Estimated by a model fitted to DFT

We ran ML-r²SCAN+rVV10 on a ZrCoBi (110) [F-43m]/CuAlO2 (10-10) [P63/mmc] stack and found that its work of separation per unit area is 0.92 J/m2.
When a Na (111) [Im-3m]/LaYO3 (110) [Pnma] stack is calculated with ML-r²SCAN+rVV10 (remark: this method failed a lab check: work of separation), the work of separation per unit area is 0.77 J/m2.
When a FeAl6 (111) [Cmcm]/Ti5Te4 (100) [I4/m] stack is calculated with ML-r²SCAN+rVV10, the work of separation per unit area is 0.63 J/m2.
When a Zr3AlN (021) [Cmcm]/Ho (10-10) [P63/mmc] stack is calculated with ML-r²SCAN+rVV10, the work of separation per unit area is 3.14 J/m2.
When an OsAl2 (101) [I4/mmm]/Ag4SiO4 (111) [P42/n] stack is calculated with ML-r²SCAN+rVV10, the work of separation per unit area is 3.07 J/m2.
We ran ML-r²SCAN+rVV10 on a GaP (110) [F-43m]/Ag2O (110) [Pn-3m] stack and found that its work of separation per unit area is 1.54 J/m2.
When a Hf5Si3 (10-10) [P63/mcm]/TiO2 (112) [I41/amd] stack is calculated with ML-r²SCAN+rVV10 (remark: this method failed a lab check: work of separation), the work of separation per unit area is 2.44 J/m2.
When P-6m2 InSe(0001) on Fm-3m Rb2PtCl6(100) is calculated with ML-r²SCAN+rVV10, the work of separation per unit area is 0.14 J/m2.